Estimated by a model fitted to DFT

Within estimated HSE06, a complex of Nb at a Hf site and Ta replacing a Hf atom in m-HfO2 is found to have a binding energy with pair and constituents neutral of 0.37 eV.